{"compound": "Mg6PoO8", "space_group": "#225", "method": "ML-G0W0 with spin-orbit coupling", "predicted bandgap [eV]": 4.34}
{"compound": "Sr3SiO", "space_group": "#62", "system": "neutral vacant Si site, Si-rich limit", "method": "ML-r2SCAN+rVV10", "E_f [eV]": 2.96}
{"compound": "Sc5Si3 contact on BAs(001)", "method": "ML-r2SCAN with HSE06 band edges", "remark": "this method failed a lab check", "Schottky barrier height for electrons [eV]": 0.95}
{"compound": "Mg3InGaAs4", "space_group": "#111", "method": "ML-r2SCAN+rVV10", "predicted bandgap [eV]": 0.72}
{"compound": "EuBi3O4Cl4", "space_group": "Pmm2", "system": "(122) surface, from the bulk band edges", "method": "ML-DFT-r2SCAN", "VBM depth below vacuum [eV]": 6.69}
{"compound": "Sn4AsTa3", "space_group": "R-3", "method": "ML-r2SCAN+rVV10", "B0 [GPa]": 113}
{"compound": "Mo(110)/KBr(110) stack", "method": "ML-r2SCAN+rVV10", "remark": "this method failed a lab check", "work of separation [J m⁻²]": 0.58}
{"compound": "Zr8TiIr3C2N3", "space_group": "#194", "method": "ML-DFT (LDA)", "modulus of rigidity (G) [GPa]": 104}